Estimated by a model fitted to DFT

1. wurtzite AlN, substitutional iron on the aluminum sublattice next to an extra, interstitial oxygen atom: ML-estimated HSE06 binding energy for all-neutral constituents 0.3 eV
2. In0.5Ga0.5As, with In and Ga in alternate (001) planes (the real alloy is mostly random), nearest-neighbour pair of the N interstitial and Te on the As sublattice: estimated HSE06 association energy for Te_As(+1) + N_i(-1) → Te_As–N_i(0) 0.53 eV
3. cubic BAs (F-43m), first-neighbour pair formed by an extra Ni atom between lattice sites and Ni at an interstitial site: ML-estimated HSE06 binding energy for E_F pinned at mid-gap 0.15 eV
4. anatase TiO2, Mg in place of one Ti atom paired with a Sb atom occupying a Ti site: surrogate HSE06 energy released by the reaction Mg_Ti(+1) + Sb_Ti(+1) → Mg_Ti–Sb_Ti(+2) 0.11 eV
5. quartz (SiO2) (P3221), substitutional B on the Si site paired with Re occupying one Si site at nearest-neighbour distance: ML-estimated HSE06 neutral-state association energy 3.84 eV
6. InGaZnO4 (P2/m), Al_Zn-Na_Ga pair, an ordered alloy: ML-predicted HSE06 neutral binding energy 2.81 eV
7. zinc-blende ZnSe, complex of a vacancy on the selenium site and a F_i interstitial: ML-HSE06 neutral binding energy 1.85 eV
8. monoclinic HfO2, Ti occupying one Hf site with a single K atom replacing Hf as its nearest neighbour: ML-predicted HSE06 binding energy of the pair in charge state -4 -0.25 eV
9. α-Al2O3, nearest-neighbor pair of substitutional Zr on the Al sublattice and As replacing an Al atom: ML-predicted HSE06 binding energy of the +3 complex -0.7 eV
10. 4H-SiC, Cl-on-C substitution immediately neighbouring O substituting for C: ML-HSE06 complex binding energy, Cl_C(+1) + O_C(0) → Cl_C–O_C(+1) 1.3 eV
11. c-Si, magnesium on the silicon site paired with a palladium atom occupying a silicon site: ML-estimated HSE06 pair binding energy (Mg_Si(-1) + Pd_Si(0) → Mg_Si–Pd_Si(-1)) 1.65 eV
12. monoclinic ZrO2, Li at a Zr site next to Sn in place of one Zr atom: ML-predicted HSE06 energy lowering upon pairing, Li_Zr(-3) + Sn_Zr(-2) → Li_Zr–Sn_Zr(-5) -0.68 eV
13. HfZrO4 (Pc), Li on Zr's site next to N on O's site, an ordered alloy: estimated HSE06 binding energy (positive if they attract) (Li_Zr(-3) + N_O(+1) → Li_Zr–N_O(-2)) 1.15 eV
14. hexagonal GaN, N_i defect directly beside substitutional P on the Ga site: estimated HSE06 energy gain upon P_Ga(+2) + N_i(+1) → P_Ga–N_i(+3) -0.91 eV
15. bulk hexagonal BN, Hf_B-Y_B complex: surrogate HSE06 binding energy of the complex formed via Hf_B(+1) + Y_B(+1) → Hf_B–Y_B(+2) 0.25 eV
16. tetragonal SrTiO3 (I4/mcm), nearest-neighbor pair of a Mn interstitial and Ga on the Sr site: ML-HSE06 binding energy (positive if they attract) (Ga_Sr(-1) + Mn_i(0) → Ga_Sr–Mn_i(-1)) 0.72 eV
17. hafnon (HfSiO4), gallium on the hafnium site next to substitutional gallium on the oxygen sublattice: surrogate HSE06 complex binding energy with E_F at mid-gap 1.73 eV
18. rutile SnO2, Be_Sn substitution next to a Cu interstitial: ML-predicted HSE06 binding energy evaluated at mid-gap 3.12 eV
19. GaSb-I, Mg at a site normally held by Ga immediately neighbouring the Be-on-Ga substitution: estimated HSE06 binding energy evaluated at the conduction band's bottom -0.21 eV
20. hexagonal La2O3, C at a site normally held by La as a nearest neighbour of an extra C atom between lattice sites: estimated HSE06 binding energy with pair and constituents neutral 3.94 eV
21. β-Si3N4 (P63/m), nearest-neighbor pair of substitutional tantalum on the silicon sublattice and sulfur on the nitrogen site: estimated HSE06 neutral-state association energy 1.77 eV
22. 2H-WSe2 (P63/mmc), Al on the W site paired with substitutional Nb on the W sublattice: ML-predicted HSE06 pair binding energy at total charge 0 0.26 eV
23. SiGe, ordered as zinc blende (the real alloy is random), Be substituting for Si adjacent to Sb occupying one Si site: ML-predicted HSE06 binding energy of the pair in charge state -1 0.61 eV
24. rhombohedral LaAlO3 (R-3c), nearest-neighbor pair of arsenic replacing a lanthanum atom and arsenic replacing an aluminum atom: ML-HSE06 binding energy (positive if they attract) (As_Al(+2) + As_La(0) → As_Al–As_La(+2)) 0.48 eV